Calculated results with some random noise added

{"compound": "wurtzite GaN", "system": "Ge on the Ga sublattice and one C atom in place of a host N atom side by side", "method": "approximate HSE06", "binding energy with pair and constituents neutral [eV]": 3.51}
{"compound": "monoclinic HfO2", "system": "nearest-neighbor pair of Ca on the Hf site and substitutional C on the O sublattice", "method": "approximate HSE06", "remark": "the host may rearrange around C_O–Ca_Hf(+4); the host may rearrange around C_O(+6); C_O(+6) may not be converged", "binding energy (positive if they attract) (C_O(+6) + Ca_Hf(-2) → C_O–Ca_Hf(+4)) [eV]": 3.6}
{"compound": "theta-Al2O3", "system": "vacancy of Al next to interstitial H", "method": "approximate HSE06", "energy lowering upon pairing, v_Al(-2) + H_i(+1) → v_Al–H_i(-1) [eV]": 2.22}
{"compound": "silicon", "system": "empty Si lattice site with the Si vacancy as its nearest neighbour", "method": "approximate HSE06", "binding energy (positive if they attract) (between neutral defects) [eV]": 2.36}